Calculated results with some random noise added

Calculations on a complex of W on the Hf sublattice and La at a site normally held by Hf at nearest-neighbour separation in monoclinic HfO2 with approximate HSE06 yield a ε(+2/+1) − E_V of 0.4 eV.